Surrogate-model predictions for possibly hypothetical materials (not simulated directly)

## Pd2Ba8Te (space group C2/m, no. 12)
ML-r2SCAN results
interband ε2 at 2 eV: 6.6

## Ni18Co2Ga12Zn3 (space group R-3m, no. 166)
ML-r2SCAN results
interband ε2 at 2 eV: 12

## SnMo2La2 (space group Immm, no. 71)
ML-r2SCAN results
interband ε2 at 2 eV: 25

## PtMoNi10FeCr2 (space group P4/mmm, no. 123)
ML-r2SCAN results
interband ε2 at 2 eV: 34

## Ca2Mn12P7 (space group P-6)
ML-r2SCAN results
interband ε2 at 2 eV: 17

## AgNi2Rh (space group R-3m)
ML-r2SCAN results
interband ε2 at 2 eV: 20

## SnTi2Hf (space group Cmcm, no. 63)
ML-r2SCAN results
interband ε2 at 2 eV: 20

## InSi (space group P63/mmc)
ML-r2SCAN results
interband ε2 at 2 eV: 25